Machine-learned estimates follow: all values approximate what the named method would give, and none is a calculation or measurement. Some random noise has been added.

For reference, the ML-predicted r2SCAN relaxed work of separation (impurity left on the energetically preferred surface) for the interface between V(110) and LaInO3(100) (orthorhombic perovskite structure) containing 1.3e15 atoms/cm² of P (remark: not checked against measurements) is about 0.9 J/m².
Here the defect-pair binding energy for a pair of adjacent defects in SiGe, ordered as zinc blende (the real alloy is random) comprising Ni at a site normally held by Ge and Ni at a site normally held by Si (remark: all defects neutral) is given by ML-predicted HSE06 as 0.0 eV.
For the separation energy per unit area (after relaxation, impurity kept on the side that minimizes the energy) for the TiN(001)/Y2O3(110) (bixbyite structure) junction incorporating H at an areal density of 5.1 nm^-2 (remark: not checked against measurements), the ML-predicted r2SCAN value is 0.7 J/m².
When a film of Al3Sc(111) on molybdenum disilicide-type WSi2(001) with 8.5e14 P atoms per square centimetre at the interface (remark: this method has passed no lab check, and failed one on pairs that react) is treated with ML-predicted r2SCAN+rVV10, the film-substrate work of separation (including relaxation, with the impurity remaining on the surface where it is more stable) is 1.6 J/m².
The table lists the ML-predicted HSE06 binding energy (drop in energy from two distant neutral defects to one neutral pair) for the Sc_i defect adjacent to a single Y atom replacing Si in SiO2 as 7.5 eV.
As for silicon containing an extra Hf atom between lattice sites attached to a monovacancy with two Sb substituted in its first shell, the trapping energy (energy released when the neutral cluster binds one more neutral interstitial) with ML-predicted HSE06 comes out at about 2.5 eV.
